* Na<sub>15</sub>Cu<sub>9</sub>Ti<sub>8</sub>Ga<sub>4</sub>O<sub>36</sub> [P-1]: ML-r²SCAN+U low-frequency dielectric constant 23.0
* PrSeF [P6<sub>3</sub>/mmc]: ML-DFT (r2SCAN) low-frequency dielectric constant 16.8
* Y<sub>2</sub>TiCoO<sub>6</sub> [P2<sub>1</sub>/c]: ML-r²SCAN+U and HSE06 low-frequency dielectric constant 24.0
* C9H13FN6O3 [P-1]: ML-PBEsol+U low-frequency dielectric constant 4.34